Calculated results with some random noise added

approximate HSE06 gives a pair made of a substitutional Ti impurity at the Hf site and a substitutional Al impurity at the Hf site in o-hafnium dioxide (#29) (remark: Al_Hf–Ti_Hf(-8) may not be converged; some electrons of Al_Hf–Ti_Hf(-8) may be the host's own) a complex binding energy for n-type limit, EF = Ec (isolated defects minus complex) of 0.75 eV.